# Properties predicted by machine learning (not calculations)

Ni6Si2Co (space group P-62m), (11-21) surface by ML-RPBE => DFT-RPBE adsorption energy E_ads of H -0.61 eV
tetragonal CsBa4Ge3 (space group I4/mcm), (110) face by ML-r2SCAN => r²SCAN ΔE_ads(O) -1.65 eV
tetragonal Hf2TiInN (space group P4/mmm), (111) face by an ML model of the study of adsorption in HSE06+D4 (starting from r2SCAN's structures) => adsorption energy of hydrogen from HSE06 with the D4 dispersion correction -1.31 eV
cubic HfRu3C (space group Pm-3m), (211) face by an ML model of the study of adsorption in HSE06 (starting from r2SCAN's structures) => H adsorption energy (HSE06) -1.08 eV
DyErHf4Zr4N10 (space group Imm2), (031) surface by ML-r2SCAN => r²SCAN ΔE_ads(F) -2.82 eV
rhombohedral SrHfSb2 (space group R-3m), (10-14) face by an ML model of the study of adsorption in HSE06+D4 (starting from r2SCAN's structures) => adsorption energy of sulfur from HSE06 with the D4 dispersion correction -0.97 eV
CsAgSiAs2 (space group Cmme), (001) surface by ML-r2SCAN => energy of adsorption of CO (r²SCAN meta-GGA) -0.23 eV
orthorhombic CaUAs2 (space group Cccm), (131) face by an ML model of the study of adsorption in HSE06+D4 (starting from r2SCAN's structures) => HSE06-D4 adsorption energy of CO -0.94 eV
Sr3CdSnSe2S3 (space group C2/c), (021) surface by an ML model of the study of adsorption in HSE06+D4 (starting from r2SCAN's structures) => adsorption energy of fluorine from HSE06 with the D4 dispersion correction -0.28 eV
monoclinic Mn5IrPt8Au8 (space group C2/m), (110) face by ML-RPBE => DFT-RPBE OH adsorption energy 0.35 eV
trigonal AlV5Si8B (space group P3), (0001) face by ML-RPBE => DFT-RPBE adsorption energy E_ads of N -0.97 eV
Hf14ReAg7F5 (space group Cc), (110) surface by an ML model of the study of adsorption in HSE06 (starting from r2SCAN+rVV10's structures) => CO adsorption energy (HSE06) -2.79 eV
Be2GeO4 (space group Cmc21), (100) surface by an ML model of the study of adsorption in HSE06+D4 (starting from r2SCAN's structures) => HSE06-D4 adsorption energy of OH 1.58 eV
Tl5AtCl4 (space group C2/m), (10-2) surface by an ML model of the study of adsorption in HSE06 (starting from r2SCAN+rVV10's structures) => CO adsorption energy (HSE06) 0.03 eV
VPd12Au3 (space group P4/mmm), (100) surface by ML-RPBE => DFT-RPBE adsorption energy E_ads of H -0.34 eV
monoclinic Pd6YBi11 (space group Cm), (100) face by ML-BEEF-vdW, on RPBE's structures => E_ads(H) from BEEF-vdW 0.37 eV